Neural-network predictions for possibly hypothetical materials (not simulated directly):

[ML-r2SCAN meta-GGA] Al2InAs3 (P-4m2, tetragonal), In_Al–Al_In double antisite, charge: 0: energy to exchange two nearby atoms = -0.07 eV
[ML-r2SCAN+rVV10] Sc2Te3 (R-3m, rhombohedral), Sc_Te–Te_Sc double antisite, charge: 0: energy to exchange two nearby atoms = 6.68 eV
[ML-r2SCAN meta-GGA] Sr2Ta2O7 (Fd-3m), Sr and Ta on each other's sites, charge: 0: energy to exchange two nearby atoms = 2.74 eV
[ML-r2SCAN meta-GGA] Ga14Ca13 (C2/m, monoclinic), Ga_Ca–Ca_Ga double antisite, charge: 0: energy to exchange two nearby atoms = 1.53 eV
[ML-r2SCAN meta-GGA] AgIn6Zn4Mg9Ba3 (P-4m2, tetragonal), Mg_Zn–Zn_Mg double antisite, charge: 0: energy to exchange two nearby atoms = -0.07 eV
[ML-r2SCAN meta-GGA] Rh9NbPt2 (P4/mmm, tetragonal), Nb_Pt–Pt_Nb double antisite, charge: 0: energy to exchange two nearby atoms = 0.40 eV
[ML-r2SCAN+rVV10] wadeite-type SnRb2Si3O9, Si_O–O_Si double antisite, charge: 0: energy to exchange two nearby atoms = 10.07 eV
[ML-r2SCAN+rVV10] C14H13Cl5OHg (P-1), Cl and O on each other's sites, charge: 0: energy to exchange two nearby atoms = 2.02 eV
[ML-r2SCAN meta-GGA] C24H23BrO3 (P1), H and Br on each other's sites, charge: 0: energy to exchange two nearby atoms = 1.46 eV
[ML-r2SCAN meta-GGA] Sc6CSb2 (Fm-3m, cubic), Sb_Sc–Sc_Sb double antisite, charge: 0: energy to exchange two nearby atoms = 4.21 eV
[ML-r2SCAN meta-GGA] Pd20Sc3B6 (P-6, hexagonal), Pd_Sc–Sc_Pd double antisite, charge: 0: energy to exchange two nearby atoms = 1.69 eV
[ML-r2SCAN meta-GGA] Ag7Nb5Ti14B3C7 (P1, triclinic), Ag_Ti–Ti_Ag double antisite, charge: 0: energy to exchange two nearby atoms = 1.94 eV